Estimates, from a fitted model

# ML-estimated static relative permittivity; ML-estimated ΔH_f [eV/atom]; ML-estimated high-frequency permittivity; ML-estimated thermal conductivity k [W/(m K)]
Ca1 Ge1 O5 Si1 (#15) 13 -2.86 3.21 4.58
Rb0.8Na0.2InSe2O6 9 -1.43 3.11 1.54
Bi1 O3 Sm1 31 -2.49 5.2 1.33
I4 O1 Ta1 Tl1 19 -1.05 6.5 0.444
PbTi0.73Sn0.27O3 (P4mm) 350 -2.28 5.9 1.67
Mg1 S4 Tm2 11 -2.15 4.89 3.33
Ca2 Cd1 Ge2 O7 12 -2.42 3.10 2.45
Cs3Ag6S2I5 7.6 -0.78 4.22 0.162
Cu3 Li3 Mg1 O18 P5 6.8 -2.31 2.80 3.15
La1 O6 Sb1 Sr2 (#148) 18 -2.96 3.76 2.09
Ti0.25Zr0.25Hf0.25Pb0.0625Sn0.1875O2 32 -3.10 4.86 2.40
Ni2 S7 V2 (#14) 14 -0.73 12.5 2.55
Re3P7 24 -0.47 18.0 17.6
La1 Se4 Ta1 24 -1.41 10.5 0.86
KAlSn2O6 11 -2.34 3.17 5.4
CuAl0.44Ga0.56O2 9 -1.93 4.85 5.4
CaBiF5 17 -3.13 2.83 1.01
Ca1 Cd3 Ge2 O8 10 -1.96 3.44 2.63
cesium ozonide 6.1 -0.68 2.50 0.85
Cu2 O3 Se1 9 -0.76 4.89 1.70
B3 Ba4 Gd1 O10 (#8) 12 -3.20 3.23 1.52
B4 Ba2 Fe1 Li1 O10 10 -2.73 3.11 2.46
Ca3 Nb2 O9 Zn1 35 -3.03 4.41 1.85
Ba2 O7 Pb1 Si2 16 -2.95 3.34 1.43
Y2Sn2S4O (C2/c) 30 -1.77 8.1 1.15
Mg1 O7 Pb2 Sr2 18 -2.11 4.59 1.78
Er1 O6 Ta1 Zr1 24 -3.61 4.49 2.63
AgTa0.2Nb0.8O3 (#57) 210 -2.10 5.9 1.16
Ba2 Lu1 Nb1 O6 38 -3.43 4.46 3.44
Cr1.5Sm0.5S3 19 -1.29 10.4 1.70
Gd1 Ge1 O6 Ta1 22 -3.00 4.27 3.51
Li3C0.2N0.8 10 -0.38 4.93 5.2